Surrogate-model predictions

ML-predicted DFT-HSE06 predicts that an Ag(Al)-Lu(Al) pair in alpha-Al2O3 [No. 167] (remark: shallow levels aren't counted) has a transition level above valence band (0/-1) of 1.39 eV.